# Approximate values from a learned model for materials that may not exist (not first-principles results)

Calculations on tetragonal Sr$_2$MnPtO$_6$ (I4/m, no. 87) (at 300 K) with ML-r²SCAN+U yield a heat-capacity-weighted anharmonic phonon linewidth as a percentage of frequency of 4.31.
With ML-r²SCAN+U, we obtain for ZnTiMoO6 (P42nm) (at 300 K) a heat-capacity-weighted anharmonic phonon linewidth as a percentage of frequency of 6.50.
With ML-DFT-r2SCAN, we obtain for SiSe (Cmc21) (at 300 K) a heat-capacity-weighted anharmonic phonon linewidth as a percentage of frequency of 1.31.
Calculations on tetragonal BaBe$_2$P$_2$ (I4/mmm, no. 139) (at 300 K) with ML-r²SCAN+rVV10 yield a heat-capacity-weighted anharmonic phonon linewidth as a percentage of frequency of 1.23.
Calculations on CeH2SiP2O6 (C2/m) (at 300 K) with ML-r²SCAN+U yield a heat-capacity-weighted anharmonic phonon linewidth as a percentage of frequency of 2.29.
Calculations on orthorhombic SrCaMgAs$_2$ (Cmc2$_1$, no. 36) (at 300 K) with ML-r²SCAN+rVV10 yield a heat-capacity-weighted anharmonic phonon linewidth as a percentage of frequency of 1.38.
Calculations on RbSr3Be3(BO3)3F4 (R3m) (at 300 K) with ML-DFT-r2SCAN yield a heat-capacity-weighted anharmonic phonon linewidth as a percentage of frequency of 4.01.
Calculations on rhombohedral Ba$_2$AgAs (R$\bar{3}$m, no. 166) (at 300 K) with ML-DFT-r2SCAN yield a heat-capacity-weighted anharmonic phonon linewidth as a percentage of frequency of 3.44.
Calculations on tetragonal Rb$_3$Sb$_{15}$PtS$_{25}$ (P4$_2$/m, no. 84) (at 300 K) with ML-DFT-r2SCAN yield a heat-capacity-weighted anharmonic phonon linewidth as a percentage of frequency of 5.54.
Calculations on orthorhombic MgGeSbAs (Fmmm, no. 69) (at 300 K) with ML-r²SCAN+rVV10 yield a heat-capacity-weighted anharmonic phonon linewidth as a percentage of frequency of 1.42.
Calculations on CeH2NP2O6 (C2/m) (at 300 K) with ML-r²SCAN+U yield a heat-capacity-weighted anharmonic phonon linewidth as a percentage of frequency of 3.43.
Calculations on tetragonal NaLi$_5$O$_3$ (P4/nmm, no. 129) (at 300 K) with ML-DFT-r2SCAN yield a heat-capacity-weighted anharmonic phonon linewidth as a percentage of frequency of 4.32.
Calculations on K2Nb6VCl18 (R-3) (at 300 K) with ML-r²SCAN+U yield a heat-capacity-weighted anharmonic phonon linewidth as a percentage of frequency of 2.75.
Calculations on Na2BO2(OH) (Pnma) (at 300 K) with ML-DFT-r2SCAN yield a heat-capacity-weighted anharmonic phonon linewidth as a percentage of frequency of 5.98.
Calculations on CaTi(CO3)2 (R-3) (at 300 K) with ML-DFT-r2SCAN yield a heat-capacity-weighted anharmonic phonon linewidth as a percentage of frequency of 1.88.
With ML-DFT-r2SCAN, we obtain for rhombohedral Fe$_4$In$_6$O$_{15}$ (R3, no. 146) (at 300 K) a heat-capacity-weighted anharmonic phonon linewidth as a percentage of frequency of 2.33.
With ML-DFT-r2SCAN, we obtain for cubic MgBe$_3$O$_4$ (P$\bar{4}$3m, no. 215) (at 300 K) a heat-capacity-weighted anharmonic phonon linewidth as a percentage of frequency of 0.57.
With ML-r²SCAN+rVV10, we obtain for triclinic Li$_2$CdSnTe$_2$Se$_2$ (P$\bar{1}$, no. 2) (at 300 K) a heat-capacity-weighted anharmonic phonon linewidth as a percentage of frequency of 1.85.
Calculations on rhombohedral Ca$_3$TeO$_6$ (R$\bar{3}$, no. 148) (at 300 K) with ML-DFT-r2SCAN yield a heat-capacity-weighted anharmonic phonon linewidth as a percentage of frequency of 1.38.
Calculations on ZnNi9O10 (P-1) (at 300 K) with ML-r²SCAN+U yield a heat-capacity-weighted anharmonic phonon linewidth as a percentage of frequency of 1.49.
With ML-DFT-r2SCAN, we obtain for TiPtUO₆ (P312, No. 149) (T/K = 300) a heat-capacity-weighted anharmonic phonon linewidth as a percentage of frequency of 2.23.
Calculations on AgIn3As2Te2 (Cmc21) (at 300 K) with ML-r²SCAN+rVV10 yield a heat-capacity-weighted anharmonic phonon linewidth as a percentage of frequency of 3.12.
Calculations on tetragonal BaMg$_2$F$_8$ (P4$_2$/m, no. 84) (at 300 K) with ML-DFT-r2SCAN yield a heat-capacity-weighted anharmonic phonon linewidth as a percentage of frequency of 4.00.
Calculations on Mg2Al2GeO7 (P21) (at 300 K) with ML-DFT-r2SCAN yield a heat-capacity-weighted anharmonic phonon linewidth as a percentage of frequency of 1.54.
Calculations on SrPdTeO6 (P312) (at 300 K) with ML-DFT-r2SCAN yield a heat-capacity-weighted anharmonic phonon linewidth as a percentage of frequency of 0.83.
Calculations on rhombohedral CaLaON (R3m, no. 160) (at 300 K) with ML-DFT-r2SCAN yield a heat-capacity-weighted anharmonic phonon linewidth as a percentage of frequency of 4.11.
With ML-r²SCAN+U, we obtain for orthorhombic LaV$_2$Zn$_2$CuTe$_2$O$_{15}$ (Fdd2, no. 43) (at 300 K) a heat-capacity-weighted anharmonic phonon linewidth as a percentage of frequency of 3.51.
Calculations on monoclinic RaSiO$_3$ (P2$_1$, no. 4) (at 300 K) with ML-DFT-r2SCAN yield a heat-capacity-weighted anharmonic phonon linewidth as a percentage of frequency of 2.97.
Calculations on orthorhombic NaMnO$_4$ (Cmcm, no. 63) (at 300 K) with ML-DFT-r2SCAN yield a heat-capacity-weighted anharmonic phonon linewidth as a percentage of frequency of 7.02.
With ML-DFT-r2SCAN, we obtain for tetragonal Ba$_2$Bi$_6$O$_8$Se$_3$ (P$\bar{4}$m2, no. 115) (at 300 K) a heat-capacity-weighted anharmonic phonon linewidth as a percentage of frequency of 6.25.
With ML-DFT-r2SCAN, we obtain for MoSiO5 (I4mm) (at 300 K) a heat-capacity-weighted anharmonic phonon linewidth as a percentage of frequency of 2.55.
With ML-r²SCAN+rVV10, we obtain for triclinic GaSeS (P1, no. 1) (at 300 K) a heat-capacity-weighted anharmonic phonon linewidth as a percentage of frequency of 1.29.